Estimates, from a fitted model

# ML-estimated highest optical phonon frequency [cm⁻¹]; ML-estimated melting point [K]; ML-estimated bulk modulus [GPa]
AsCl7OTi: 818 366 9.6
Gd0.4As0.6: 235 1694 76
SmF2: 328 1641 79
CaIr0.52Co0.48O3: 677 1517 153
BeCoO2: 839 2026 176
CaMg0.77Fe0.23SiO4: 991 1729 113
Mo3O12Yb2: 987 1533 67
Na0.5Fe0.04Co0.96O2: 714 1327 99
Co0.3Cu0.7Cl2: 366 620 17.9
Al2BaNi2S6: 496 1497 46.3
CCdCsFO3: 1462 1144 58
CuNa2O8W2: 953 1255 71
Bi0.25N0.75: 1765 668 40.6
PtSnTa: 190 1764 166
As3Pr2Zn6: 225 1371 73
Br2Cl3Cs3Li2: 266 748 17.9
CaO3Pr: 619 2135 117
ZrNiS3: 379 1526 63
Ca2.22La1.78Sb3: 194 1864 51
Ta0.6Ti2.4Al1.1C1.8: 676 2517 172
F3H3O4SSr: 2548 624 35.8
Al0.41Ga0.59P: 447 1804 88
Gd3AlN0.7692K0.1358O0.1 (Pm-3m): 359 1599 71
Cu5Ge2Te7: 215 919 55
LiRh0.8Ag0.2C2 (P-6m2): 1704 1206 86
KTe2Tm: 153 1583 30.8
FeHo2O5Sr: 721 2139 136
F3P: 908 184 5.1
GeV2O7: 1024 1019 49.8
Ga4LuP2: 325 1038 73
LaMgO3: 656 2249 140
Sr3Nd2As4O12: 771 1346 68